Q: What does ML-r2SCAN+rVV10 give for Pm-3m FeRh(110) on Pbam PbZrO3(100) (remark: this method failed a lab check)?
A: The work of separation is 1.16 J/m².

Q: What does ML-r2SCAN+rVV10 give for amorphous Sb24Ge29S23Te24 (remark: a learned potential made the glass)?
A: The formation energy is -0.02 eV/atom.

Task: estimate the ML-r2SCAN+rVV10 result for PtSe$_2$ (0001) on an In$_4$Se$_3$ (010) substrate (remark: this method failed a lab check).
Answer: work of separation 0.23 J/m²

Task: estimate the ML-DFT (r2SCAN) result for a neutral In vacancy in Y2AuIn (space group Fm-3m) (In-rich).
Answer: formation energy 1.72 eV

Q: What does ML-r2SCAN+rVV10 give for amorphous Ge-Se-Ga-Te (34 at.% Se, 18 at.% Ga and 3 at.% Te, balance Ge) (remark: a learned potential made the glass)?
A: The Young's modulus is 51.3 GPa.

Q: What does ML-DFT (r2SCAN) give for Y3Co2Sn3Ru10Au6 (space group P31m)?
A: The plasma frequency is 2.69 eV.

Task: estimate the ML-HSE06 + spin-orbit coupling result for the interface of Si$_{1-x}$Ge$_x$ (x = 0.03125) with Si$_{1-x}$Ge$_x$ (x = 0.28125), (110) orientation, at the in-plane lattice constant of Ge$_{0.9}$Sn$_{0.1}$ (remark: this method failed a lab check).
Answer: electron barrier from the first layer into the second 0.15 eV

Q: What does ML-r2SCAN with HSE06 band edges give for the ZrPt$_3$/InGaAs$_2$ (001) metal-semiconductor junction (remark: this method failed a lab check)?
A: The electron barrier is -0.01 eV.

Q: What does ML-r2SCAN+rVV10 give for Hg$_2$SnI$_3$ (space group R-3m, rhombohedral)?
A: The shear modulus is 6.1 GPa.

Q: What does ML-r2SCAN+rVV10 with HSE06 band edges give for the Al (111)/LiGaO$_2$ (010) interface?
A: The electron barrier is 0.85 eV.

Task: estimate the ML-DFT (r2SCAN) result for amorphous Si-Sc-O (cation ratio Si:Sc = 77:23) (remark: a learned potential made the glass).
Answer: formation energy -3.06 eV/atom

Q: What does ML-r2SCAN+U and HSE06 give for Np$_3$CrIr$_2$O$_9$F$_6$ (space group Cmcm, orthorhombic)?
A: The electronic permittivity is 5.03.

Task: estimate the ML-r2SCAN+rVV10 result for CsRb$_3$MgCu$_3$F$_{12}$ (space group P-1, triclinic) (T/K = 300).
Answer: isotopically pure lattice thermal conductivity 1.19 W/(m K)

Q: What does ML-DFT (r2SCAN) give for a TlNdP$_2$S$_6$(-112) slab (space group P-1, triclinic) (from the bulk band edges) (remark: 4f levels left out)?
A: The ionization potential is 6.13 eV.

Q: What does ML-DFT (r2SCAN) give for the PtZn–a-HfSiO$_4$ interface (remark: a learned potential made the glass; this method failed a lab check)?
A: The effective work function is 4.42 eV.

Q: What does ML-DFT (r2SCAN) give for amorphous indium magnesium silicon oxide (In$_{0.46}$Mg$_{0.33}$Si$_{0.21}$O$_{1.44}$) (remark: a learned potential made the glass)?
A: The static dielectric constant is 11.6.